Learned estimates of DFT results for real and hypothetical materials.

Q: What does ML-hybrid DFT (HSE06) give for the point defect S_P in Al2AsP (R3m) (remark: further charges may be stable)?
A: The (-/0) acceptor level below the conduction band is 0.0 eV.

Task: estimate the ML-DFT (r2SCAN) result for La2GeSi (C2/m).
Answer: intensity reflection coefficient at 550 nm 46 %